1. Pd3B/Ge(001) interface: ML-r²SCAN with HSE06 band edges (remark: this method failed a lab check) electron barrier 0.62 eV
2. TiSi/diamond(110) interface: ML-r²SCAN with HSE06 band edges (remark: this method failed a lab check) electron barrier 4.28 eV
3. PtGa2/c-BN(110) interface: ML-r²SCAN with HSE06 band edges (remark: this method failed a lab check) electron barrier 2.45 eV
4. Ta5Si3/AlN(10-10) interface: ML-r²SCAN with HSE06 band edges (remark: this method failed a lab check) electron barrier 2.50 eV
5. WIr3 on N-terminated diamond(001): ML-r²SCAN with HSE06 band edges (remark: this method failed a lab check) electron barrier 3.25 eV
6. VAu2/ZnTe(001) interface: ML-r²SCAN with HSE06 band edges (remark: this method failed a lab check) electron barrier 1.29 eV
7. PdZn on AlGaN2(10-10): ML-r²SCAN with HSE06 band edges (remark: this method failed a lab check) electron barrier 2.21 eV
8. Sc5Sn3/Si(110) interface, with segregated Sc: ML-r²SCAN with HSE06 band edges (remark: this method failed a lab check) electron barrier 0.23 eV
9. TaPt2/GaAs(001) interface: ML-r²SCAN with HSE06 band edges (remark: this method failed a lab check) electron barrier 0.64 eV
10. HfPd3/ZnO(0001) interface: ML-r²SCAN with HSE06 band edges (remark: this method failed a lab check) electron barrier -0.54 eV
11. Ta5B6/c-BN(001) interface: ML-r²SCAN with HSE06 band edges (remark: this method failed a lab check) electron barrier 2.97 eV
12. IrO2/AlN(000-1) interface: ML-r²SCAN with HSE06 band edges (remark: this method failed a lab check) electron barrier 4.12 eV